Estimates from a network trained on simulations for known or invented materials:

Formula, Symmetry, System, Method, Remark, Result
magnesium germanium arsenide (110)/cubic strontium zirconate (110) stack, -, -, ML-r2SCAN+rVV10 with HSE06 band edges, -, valence offset (film less substrate) 3.19 eV
barium gold oxide (Ba4AuO3), P6_3/mmc, -, ML-PBEsol with spin–orbit coupling, -, phonon-limited resistivity at 300 K 96 μΩ cm
scandium vanadium carbide (Sc11V8C19), P-3m1, (01-12) facet, ML-r2SCAN, -, work function 3.80 eV
Mg2GeO4, Pnma, -, "ML-HSE06, on the structure from r2SCANh", -, electronic permittivity in HSE06 2.89
Ga, Fm-3m, dilute As solute, ML-r2SCAN, -, heat of solution from its element 0.55 eV
yttrium zirconium chromium telluride (Y6Zr9Cr3Te32), P2_1/m, -, ML-r2SCAN, -, shear modulus 15.7 GPa
Ag3SbS4(1 0 0) surface, Pmn2_1, from the bulk band edges, ML-HSE06, -, ionization energy 6.22 eV
"interface of GaP0.375As0.625 with Zn0.125Cd0.4375Mg0.4375S, strained to GaAs (001)", -, -, ML-HSE06 with spin–orbit coupling, this method failed a lab check, hole barrier from the first layer into the second 1.77 eV
vanadium(III) sulfide, C2/m, -, ML-r2SCAN, -, shear modulus 51 GPa
tantalum vanadium oxide (TaVO5), P2_1/c, "Rh at the Ta position (Rh_Ta), growth conditions giving the lowest defect formation energy", ML-r2SCAN with HSE06 band edges, further charges may be stable, formation energy with Fermi level in mid gap 2.08 eV
barium metavanadate(4 0 1) surface, C2/m, -, ML-r2SCAN, -, ionization energy 7.37 eV
Sc3Al gate electrode on a-ZrO2, -, -, ML-r2SCAN, a learned potential made the glass; this method failed a lab check, effective work function 3.61 eV
Ca3Po2O7, Pbcn, -, ML-r2SCAN, without LO-TO splitting, highest zone-center phonon 671 cm⁻¹
AgTeSe, P3m1, -, ML-r2SCAN+rVV10, -, predicted band gap 0.00 eV
"interface of sodium antimonate with Sr0.5Pb0.5Sn0.25Ti0.75O3, strained to AgTaO3 (001)", -, -, an ML model of a dielectric-dependent hybrid with spin–orbit coupling, this method failed a lab check, hole barrier from the first layer into the second -1.71 eV
"interface of In0.0625Al0.25Ga0.6875N with Ga0.4375Al0.5625N, strained to GaN (0001)", -, -, ML-HSE06 with spin–orbit coupling, this method failed a lab check, hole barrier from the first layer into the second 0.24 eV
"thorium oxytelluride (001)/Sm2O2Se(01-11) stack, coincidence cell 2", -, -, ML-r2SCAN+rVV10 with HSE06 band edges, 4f levels left out, valence offset (film less substrate) -0.14 eV
Pnma CaZrO3(010) on Fd-3m Si(100), -, -, ML-r2SCAN+rVV10, this method failed a lab check, work of separation 1.55 J/m²
mercury beryllium selenide (HgBeSe2), I-42d, -, ML-r2SCAN, -, electronic permittivity by r2SCAN 7.85
tin on indium phosphide (001), -, -, ML-r2SCAN, -, interface energy 0.37 J/m²
1L MoSi2N4 supported on lead(110), -, -, ML-r2SCAN+rVV10 with HSE06 band edges, this method failed a lab check, electron barrier 0.12 eV
Mg2ZnTe3, Imm2, (010) surface, ML-r2SCAN+rVV10, -, surface energy 0.43 J/m²
radium cerium nitride (RaCeN2), Cm, -, ML-r2SCAN, -, static dielectric constant 51.2
"interface of indium arsenide with In0.1875Al0.8125As0.75Sb0.25, strained to GaSb (110)", -, -, ML-HSE06 with spin–orbit coupling, this method failed a lab check, electron barrier from the first layer into the second 0.91 eV